{"compound": "c-BN(110)–Zr5Ge3 interface", "method": "ML-r2SCAN meta-GGA", "interface energy [J/m²]": 3.13}
{"compound": "CdSe(10-10)–Ca5Si3 interface", "method": "ML-r2SCAN meta-GGA", "interface energy [J/m²]": -1.78}
{"compound": "ZnS(001)–PdSn interface", "method": "ML-r2SCAN meta-GGA", "interface energy [J/m²]": 1.12}
{"compound": "B3Ge on GaAs(110)", "method": "ML-r2SCAN meta-GGA", "interface energy [J/m²]": 1.32}
{"compound": "AlGaN2(0001)–ScCu interface", "method": "ML-r2SCAN meta-GGA", "interface energy [J/m²]": -1.01}
{"compound": "Ga2AsP(001)–Ca interface", "method": "ML-r2SCAN meta-GGA", "interface energy [J/m²]": -3.09}
{"compound": "AlP(001)–Pt2Si interface", "method": "ML-r2SCAN meta-GGA", "interface energy [J/m²]": 0.71}
{"compound": "Ni4B3 on Ge(110)", "method": "ML-r2SCAN meta-GGA", "interface energy [J/m²]": 0.98}
{"compound": "InGaP2(001)–K interface", "method": "ML-r2SCAN meta-GGA", "interface energy [J/m²]": -0.20}
{"compound": "AlGaN2(0001)–HfSi interface", "method": "ML-r2SCAN meta-GGA", "interface energy [J/m²]": 0.65}
{"compound": "O-terminated diamond(111)–Y5Si3 interface", "method": "ML-r2SCAN meta-GGA", "interface energy [J/m²]": -5.95}
{"compound": "GaN(0001)–Sn interface", "method": "ML-r2SCAN meta-GGA", "interface energy [J/m²]": 1.13}